Estimates for ideal, clean interfaces

P-6m2 WC (10-10) deposited on Pm-3m CsPbF3 (110); surrogate r2SCAN+rVV10 (remark: this method failed a lab check: work of separation); work of separation: 0.75 J/m²